According to ML-DFT (r2SCAN), CeCrSeSO (C2/m) has a lowest free-carrier plasma energy of 0.40 eV.
At the ML-DFT (r2SCAN) level, Al3V8Cr4Ir6W9 (Pmmm) shows a lowest free-carrier plasma energy of 2.01 eV.
According to ML-DFT (r2SCAN), Sr2Mn2Ge2C (C2/m) has a lowest free-carrier plasma energy of 0.95 eV.
According to ML-DFT (r2SCAN), Sc2AgAl6 (P6/mmm) has a lowest free-carrier plasma energy of 3.75 eV.
According to ML-DFT (r2SCAN), TiMo2 (P6_3/mmc) has a lowest free-carrier plasma energy of 3.79 eV.
At the ML-DFT (r2SCAN) level, MoInPd (I4mm) shows a lowest free-carrier plasma energy of 3.50 eV.
At the ML-DFT (r2SCAN) level, Mg2Sc3 (Fdd2) shows a lowest free-carrier plasma energy of 1.58 eV.
At the ML-r2SCAN+U level, Zn2NiSbO6 (P21/m) shows a lowest free-carrier plasma energy of 0.53 eV.
At the ML-DFT (r2SCAN) level, CaYCuSi2Sb3 (P4/nmm) shows a lowest free-carrier plasma energy of 1.63 eV.
According to ML-DFT (r2SCAN), Sc2NbNi4Ge3 (P-4m2) has a lowest free-carrier plasma energy of 1.81 eV.
According to ML-DFT (r2SCAN), Ga3Fe5Co6SnIr (P1) has a lowest free-carrier plasma energy of 4.27 eV.
According to ML-DFT (r2SCAN), Ca4AgGe3Pd10Rh (I4/mmm) has a lowest free-carrier plasma energy of 2.59 eV.
At the ML-DFT (r2SCAN) level, Ba2MgRh4Sb3 (P-4m2) shows a lowest free-carrier plasma energy of 2.79 eV.
According to ML-DFT (r2SCAN), Pd8Cr (C222) has a lowest free-carrier plasma energy of 4.38 eV.
According to ML-DFT (r2SCAN), YPd4Ga6 (P-6m2) has a lowest free-carrier plasma energy of 4.41 eV.
According to ML-DFT (r2SCAN), Y5Ni2Ru2Pt2Rh6 (R-3m) has a lowest free-carrier plasma energy of 2.56 eV.
At the ML-r2SCAN+rVV10 level, Hf4SiBi2SeS2 (P21/m) shows a lowest free-carrier plasma energy of 1.19 eV.
According to ML-DFT (r2SCAN), Sr4In3Ge (Pmm2) has a lowest free-carrier plasma energy of 0.81 eV.
According to ML-DFT (r2SCAN), Ca3Y6HfMn9Ga2 (C222) has a lowest free-carrier plasma energy of 0.81 eV.
At the ML-DFT (r2SCAN) level, La3Rh2Al9 (Immm) shows a lowest free-carrier plasma energy of 2.16 eV.
According to ML-DFT (r2SCAN), La2Au4Al3Sn (P-4m2) has a lowest free-carrier plasma energy of 3.95 eV.
According to ML-DFT (r2SCAN), VRhRu (Cmcm) has a lowest free-carrier plasma energy of 3.60 eV.
At the ML-DFT (r2SCAN) level, Ba2AuCu4Ga3 (P-4m2) shows a lowest free-carrier plasma energy of 3.18 eV.
According to ML-DFT (r2SCAN), CuInSe4 (P2/m) has a lowest free-carrier plasma energy of 1.16 eV.
According to ML-DFT (r2SCAN), Sc4Ir2RhAg (R-3m) has a lowest free-carrier plasma energy of 4.17 eV.
At the ML-DFT (r2SCAN) level, Y3Ni2Rh (P4/mmm) shows a lowest free-carrier plasma energy of 4.85 eV.
At the ML-DFT (r2SCAN) level, Fe4CoGeRh5 (P-3) shows a lowest free-carrier plasma energy of 4.07 eV.
At the ML-DFT (r2SCAN) level, BaSr2Au (R-3m) shows a lowest free-carrier plasma energy of 1.98 eV.
According to ML-DFT (r2SCAN), Hf3NbMg2 (P-3m1) has a lowest free-carrier plasma energy of 2.61 eV.
According to ML-DFT (r2SCAN), Hf2CuSb (I4/mmm) has a lowest free-carrier plasma energy of 3.27 eV.
At the ML-DFT (r2SCAN) level, BaLaPd2 (P2_1/m) shows a lowest free-carrier plasma energy of 3.01 eV.
At the ML-DFT (r2SCAN) level, Si3Ga4Bi4 (Immm) shows a lowest free-carrier plasma energy of 3.87 eV.